crystal	space group	system	functional	remark	result
monoclinic La8Ge10Si8Se13	P21, no. 4	-	ML-DFT-r2SCAN	-	static dielectric constant 19.5
La6W7O30	R-3	(2-1-16) surface, from the bulk band edges	ML-DFT-HSE06	-	ionization energy 7.88 eV
Y3Ge2Si	I4mm	-	ML-DFT-r2SCAN	-	estimated band gap 0.00 eV
amorphous Si0.7P0.3O2.15/AlGaAs2 stack	-	-	ML-r²SCAN with hybrid band edges	a learned potential made the glass; this method failed a lab check	electron barrier 2.91 eV
Y(SO3)Br	P21/c	-	ML-r²SCAN and r²SCAN+rVV10	-	static dielectric constant 9.6
Sr4P2O(001)/tetragonal BaTiO3(110) heterointerface	-	-	ML-r²SCAN+rVV10 with HSE06 band edges	-	valence offset (film less substrate) 2.87 eV
trigonal Ni3SiSe2F6	P-3m1, no. 164	-	ML-r²SCAN+rVV10	-	estimated band gap 1.86 eV
interface between Rh2Sb and BAs(001)	-	-	ML-DFT-r2SCAN	-	interface energy 0.57 J/m²
Np2V9O6	P-62m	-	ML-DFT-HSE06	-	estimated band gap 0.00 eV
Y2CoPd	P4/mmm	-	ML-DFT-r2SCAN	without LO-TO splitting	highest zone-center phonon frequency 189 cm-1
rhombohedral SrZr4(AsO4)6	R-3, no. 148	Zr-on-Sr antisite defect	ML-DFT-HSE06	further charges may be stable	transition level above valence band (0/-1) 5.42 eV
Al0.75In0.25As/GaSb0.625As0.375 on a (110) InP substrate	-	-	ML-HSE06+SOC	this method failed a lab check	hole barrier from the first layer into the second -0.88 eV